ML-r2SCAN meta-GGA predicts that K5Rb15Tl4F24 [C2] has a predicted band-gap energy of 4.6 eV.
ML-r2SCAN+rVV10 predicts that CaPb2SnBr8 [P2/m] has a predicted band-gap energy of 2.7 eV.
ML-r2SCAN meta-GGA gives Sc2IrGa3 [P63/mmc] a predicted band-gap energy of 0.0 eV.
ML-r2SCAN meta-GGA predicts that LaPd2VO6 [P42/nbc] has a predicted band-gap energy of 0.1 eV.
ML-r2SCAN meta-GGA gives MnPd3Zn4 [P4/mmm] a predicted band-gap energy of 0.0 eV.
ML-r2SCAN meta-GGA predicts that Li6Hf4Al11Ga2 [P21/m] has a predicted band-gap energy of 0.0 eV.
ML-GGA-PBEsol gives Sr2TmNa3O7 [Pmmm] (remark: 4f levels left out) a predicted band-gap energy of 1.4 eV.
ML-r2SCAN meta-GGA gives Mg3Nb16Si3Ge9P [R-3m] a predicted band-gap energy of 0.0 eV.
ML-r2SCAN meta-GGA gives Ca2Y3Zr20N5 [Pm-3m] a predicted band-gap energy of 0.0 eV.
ML-r2SCAN+rVV10 predicts that PbIn2O4 [Pnma] has a predicted band-gap energy of 2.4 eV.
ML-r2SCAN meta-GGA gives GaWSi [Cmcm] a predicted band-gap energy of 0.0 eV.
ML-r2SCAN meta-GGA gives Hf3Ge4Bi13 [Pm-3m] a predicted band-gap energy of 0.0 eV.